Surrogate-model predictions

| Crystal | Functional | Remark | W_sep [J m-2] |
|---|---|---|---|
| tetragonal titanium aluminide (001) deposited on cubic ZrIr3(111) | ML-r²SCAN+rVV10 | - | 5.42 |
| cubic potassium fluoride (100) deposited on cubic carbon(111) | ML-r²SCAN+rVV10 | - | 0.29 |
| cubic PrPt2(100) deposited on hexagonal Pd2Ge(10-10) | ML-r²SCAN+rVV10 | - | 3.16 |
| hexagonal vanadium aluminum carbide (0001) deposited on orthorhombic Pd3S(001) | ML-r²SCAN+rVV10 | - | 4.09 |
| trigonal ditantalum nitride (10-10) deposited on rhombohedral RbDyS2(10-14) | ML-r²SCAN+rVV10 | this method failed a lab check: work of separation | 1.65 |
| hexagonal molybdenum monocarbide (11-20) deposited on monoclinic yttrium tantalate (001) | ML-r²SCAN+rVV10 | this method failed a lab check: work of separation | 1.99 |
| cubic PrMg2(100) deposited on tetragonal InGaAs2(001) [zincblende (100)] | ML-r²SCAN+rVV10 | this method failed a lab check: work of separation | 2.54 |
| Pm-3m YbHg(110) on P-31m CaSb2O6(10-11) | ML-r²SCAN+rVV10 | this method failed a lab check: work of separation | 3.09 |
| Fd-3m Ge(100) on P213 RuSi(110) | ML-r²SCAN+rVV10 | - | 2.2 |
| orthorhombic chromium monoboride (111) deposited on hexagonal tantalum disulfide (0001) | ML-r²SCAN+rVV10 | - | 1.19 |
| cubic zirconium nitride (100) deposited on orthorhombic yttrium monosilicide (111) | ML-r²SCAN+rVV10 | - | 1.44 |
| tetragonal NbRu(111) deposited on hexagonal scandium diboride (10-11) | ML-r²SCAN+rVV10 | - | 3.82 |
| I41/amd Mo2N(001) on P63/mmc Ru(0001) | ML-r²SCAN+rVV10 | - | 4.2 |
| Ta(110) on N-ended MoN(11−20) (δ-MoN structure) | ML-r²SCAN+rVV10 | this method has passed no lab check, and failed one on pairs that react | 4.31 |
| hexagonal Ti2InN(10-10) deposited on tetragonal silver gallium telluride (101) | ML-r²SCAN+rVV10 | this method failed a lab check: work of separation | 0.96 |
| cubic aluminum antimonide (110) deposited on cubic carbon(111) | ML-r²SCAN+rVV10 | - | 3.28 |
| tetragonal tantalum arsenide (103) deposited on hexagonal holmium(10-10) | ML-r²SCAN+rVV10 | - | 2.98 |
| F-43m NiMnSb(111) on Pbcn W2C(101) | ML-r²SCAN+rVV10 | - | 4.16 |
| tetragonal ditantalum silicide (101) deposited on cubic platinum(100) | ML-r²SCAN+rVV10 | - | 5.56 |
| cubic PrPt2(110) deposited on rhombohedral lanthanum aluminate (01-12) | ML-r²SCAN+rVV10 | this method failed a lab check: work of separation | 2.11 |
| Pm-3n Nb3Au(110) on Pm-3m ThRh3(110) | ML-r²SCAN+rVV10 | - | 5.56 |
| cubic TbZn(110) deposited on orthorhombic molybdenum digermanide (001) | ML-r²SCAN+rVV10 | - | 3.07 |
| tetragonal BaNb4O6(001) deposited on cubic yttrium antimonide (100) | ML-r²SCAN+rVV10 | - | 1.45 |
| orthorhombic Zr3AlN(001) deposited on orthorhombic silicon diselenide (110) | ML-r²SCAN+rVV10 | this method failed a lab check: work of separation | 1.81 |